Surrogate-model predictions

formula & method & work of separation W$_{sep}$ [J m-2] \\
\hline
α-Bi$_2$Ti$_4$O$_{11}$(20$\bar{1}$) grown on trigonal Sm$_2$O$_2$S(0001) & ML-estimated r²SCAN+rVV10 & 0.9 \\